# Machine-learning estimates for materials that may not exist (not simulated directly)

crystal & functional & remark & electron barrier from the first layer into the second [eV] \\
\hline
In₀.₃₁₂₅Ga₀.₆₈₇₅N/In₀.₀₆₂₅Ga₀.₉₃₇₅N heterojunction (substrate: Al₀.₀₆₂₅Ga₀.₉₃₇₅N(0001)) & ML-HSE06 + spin-orbit coupling & this method failed a lab check & 0.66 \\
In₀.₀₆₂₅Al₀.₉₃₇₅P/AlAs₀.₃₁₂₅P₀.₅Sb₀.₁₈₇₅ heterojunction (substrate: GaAs₀.₇₅P₀.₂₅(001)) & ML-HSE06 + spin-orbit coupling & this method failed a lab check & 0.17 \\
In₀.₅₆₂₅Al₀.₄₃₇₅As₀.₃₇₅P₀.₆₂₅/In₀.₅₆₂₅Al₀.₁₈₇₅Ga₀.₂₅P heterojunction (substrate: GaAs(001)) & ML-HSE06 + spin-orbit coupling & this method failed a lab check & -0.01 \\
GaSb/In₀.₈₁₂₅Al₀.₁₈₇₅As heterojunction (substrate: InP(001)) & ML-HSE06 + spin-orbit coupling & this method failed a lab check & -0.78 \\
In₀.₃₁₂₅Ga₀.₆₈₇₅As₀.₆₈₇₅P₀.₃₁₂₅/ZnS₀.₃₁₂₅Se₀.₅Te₀.₁₈₇₅ heterojunction (substrate: In₀.₂₅Al₀.₇₅As(001)) & ML-HSE06 + spin-orbit coupling & this method failed a lab check & 0.36 \\
Zn₀.₆₈₇₅Cd₀.₃₁₂₅Se/In₀.₃₇₅Ga₀.₆₂₅P heterojunction (substrate: GaAs(001)) & ML-HSE06 + spin-orbit coupling & this method failed a lab check & 0.37 \\
Ge0.96875Sn0.03125/In0.125Al0.875P on Si(110) & ML-HSE06 + spin-orbit coupling & this method failed a lab check & -0.03 \\
InAs0.1875P0.8125/MgS0.25Se0.75 on GaSb(110) & ML-HSE06 + spin-orbit coupling & this method failed a lab check & 0.96 \\
ZnSe₀.₈₇₅Te₀.₁₂₅/Al₀.₇₅Ga₀.₂₅P heterojunction (substrate: InP(001)) & ML-HSE06 + spin-orbit coupling & this method failed a lab check & -0.18 \\
In₀.₄₃₇₅Ga₀.₅₆₂₅As/AlAs₀.₉₃₇₅P₀.₀₆₂₅ heterojunction (substrate: GaAs(001)) & ML-HSE06 + spin-orbit coupling & this method failed a lab check & 0.43 \\
CdS₀.₃₇₅Te₀.₆₂₅/Cd₀.₀₆₂₅Mg₀.₉₃₇₅Se₀.₃₇₅Te₀.₆₂₅ heterojunction (substrate: Hg₀.₃₇₅Mg₀.₆₂₅Te(001)) & ML-HSE06 + spin-orbit coupling & this method failed a lab check & 1.00 \\
Si₀.₀₉₃₇₅Ge₀.₉₀₆₂₅/Zn₀.₈₁₂₅Cd₀.₁₈₇₅S heterojunction (substrate: Ge(110)) & ML-HSE06 + spin-orbit coupling & this method failed a lab check & -0.12 \\